monoclinic RbAsO₃NH₃ in P2₁/c, monoclinic | ML-r²SCAN | highest phonon frequency ω_max 3273 cm^-1
BaPt9As5 in P63/mmc | ML-r²SCAN (remark: probably metallic, and in good metals electrons carry most of the heat) | lower limit of lattice thermal conductivity 0.56 W/(m·K)
monoclinic K₆HoB₃O₉ in P2₁/c, monoclinic, missing O atom, under the most favorable growth conditions for the defect | ML-r²SCAN with HSE06 band edges (remark: further charges may be stable) | defect formation energy of the +1 charge state for EF at the valence band edge -1.2 eV
hexagonal Zn₃MnRh₂ in P6₃/mmc, hexagonal | ML-r²SCAN | figure of merit ρ0λ 17 ×10⁻¹⁶ Ω m²